# Predictions of a model fitted to DFT for possibly hypothetical materials

crystal & space group & method & hydrostatic bulk modulus [GPa] \\
\hline
Cs$_3$Cu$_6$F$_{24}$Ge$_2$Tl & P2$_1$/c & ML-r2SCAN meta-GGA & 35 \\
Ra2P & R-3m & ML-r2SCAN meta-GGA & 14 \\
La$_6$P$_3$SeTe$_2$ & C2/m & ML-r²SCAN+rVV10 & 71 \\
C5F6N3Cl & P-1 & ML-r²SCAN+rVV10 & 12 \\
CaRh$_4$Ru$_3$ & P4/mmm & ML-r2SCAN meta-GGA & 182 \\
ZnYCuTeSe2 & Cmcm & ML-r²SCAN+rVV10 & 43 \\
CIr$_2$Ni$_4$Sn$_2$ & P4/mmm & ML-r2SCAN meta-GGA & 217 \\
Ge$_9$Pt$_3$Sr & P2$_1$ & ML-r2SCAN meta-GGA & 96 \\